# A fitted model's guesses for materials that may not exist

[an ML model of the study of a defect (r2SCAN, against HSE06's band edges, with one trapped carrier's self-interaction removed)] monoclinic ZrTe2O8 [P2], Cl interstitial (Cl_i) (remark: further charges may be stable): defect formation energy for a midgap Fermi level, minimized over the allowed atomic chemical potentials = 2.85 eV
[ML-r2SCAN] hexagonal CeWP [P-62m]: bulk resistivity at room temperature = 89 μΩ·cm
[ML-r2SCAN] tetragonal Mg4Ag [I4/mmm]: predicted electronic band gap = 0.00 eV
[ML-HSE06] Cd4HgSe5 [I-4], interstitial Hg (remark: further charges may be stable): (+/0) charge transition level above the VBM = 1.14 eV
[ML-r2SCAN] trigonal La16Al3SnTe12 [P-3m1], (0001) face: work function Φ = 3.57 eV
[ML-r2SCAN+D3] amorphous Si39Ge21S37Te3 (remark: a learned potential made the glass): predicted gap without tail states = 1.66 eV
[ML-r2SCAN] rhombohedral Rh5Sn2Ge [R-3m]: plasma energy = 3.62 eV
[ML-r2SCAN with HSE06 band edges] triclinic Ag6C4S9 [P1], C on the S site (CS), in the growth that favours it most (remark: further charges may be stable): formation energy for E_F in the middle of the band gap = 3.31 eV
[ML-r2SCAN+D4] rhombohedral Mg9Ge2S8 [R3m], (11-20) face: surface energy per unit area = 0.74 J/m^2
[ML-HSE06] tetragonal ZnF2 [P42/mnm], substitutional Al on the Zn site (AlZn) (remark: further charges may be stable): (+/0) charge transition level above the VBM = 6.04 eV
[ML-r2SCAN with HSE06 band edges] TaCr2/InGaP2 (001) interface (remark: this method failed a lab check): electron barrier height = 0.79 eV
[ML-r2SCAN on a learned potential's paths] tetragonal ordered AgHg0.125Cd1.875AlS4 [I-4], Hg vacancy migration, ion charge: 1, path: the easiest: migration energy = 1.33 eV
[ML-r2SCAN] AlV15Ag2Ge3C [P63/mmc]: mean linear CTE at 300 K = 8.9 ppm/°C
[ML-r2SCAN] tetragonal BiPt [I4/mmm]: bulk resistivity at room temperature = 17.2 μΩ·cm
[ML-r2SCAN with HSE06 band edges] triclinic Ba8Al10O5(BO3)12 [P-1], substitutional Be on the B site (BeB) (remark: further charges may be stable): (0/-) charge transition level above the VBM = 1.79 eV
[ML-HSE06] orthorhombic TlTbZnSe3 [Cmcm], Tb on the Tl site (TbTl) (remark: further charges may be stable; 4f levels left out): (0/-) charge transition level above the VBM = 2.31 eV
[ML-r2SCAN] film of AuLu on a-ZrO2 (remark: a learned potential made the glass): W_sep (unrelaxed) = 3.43 J/m^2
[ML-r2SCAN+U on a learned potential's paths] monoclinic AlBiO4 [C2/c], Al vacancy migration, ion charge: 3, path: the easiest: migration energy = 2.16 eV
[ML-r2SCAN] monoclinic Ba6Nb3InBi2O18 [Cm]: ε(0) = 60.4
[ML-r2SCAN, from the Fermi surface] TaZnAl [Imma]: average Drude plasma frequency = 2.35 eV
[ML-r2SCAN+U+rVV10] tetragonal Al6Ni3W6O31 [P43]: effective mass of holes = 5.8 m_e
[ML-r2SCAN+rVV10] amorphous Si45Ga32Sr23 oxide (remark: a learned potential made the glass): density ρ = 3.59 g/cm3
[ML-HSE06 with spin–orbit coupling] AlAs0.75P0.125Sb0.125–Al0.125In0.875P heterointerface on a (001) In0.125Al0.875Sb substrate (remark: this method failed a lab check): band offset CBM(In0.875Al0.125P) − CBM(AlAs0.75P0.125Sb0.125) = -0.09 eV
[ML-r2SCAN] orthorhombic Ca3MnV2Te2S5 [F222]: shear elastic modulus = 25.0 GPa